ML estimates for materials that may not exist.

At the ML-r2SCAN+rVV10 with HSE06 band edges level, a RbLaO<sub>2</sub> (0001)/Tm<sub>2</sub>O<sub>2</sub>S (0001) heterostructure, coincidence cell 2 (remark: 4f levels left out) shows a valence-band offset (RbLaO<sub>2</sub> minus Tm<sub>2</sub>O<sub>2</sub>S) of 3.30 eV.
At the ML-r2SCAN+rVV10 with HSE06 band edges level, Fm-3m BaSe(100) on F-43m AlP(110) shows a valence-band offset (BaSe minus AlP) of -0.07 eV.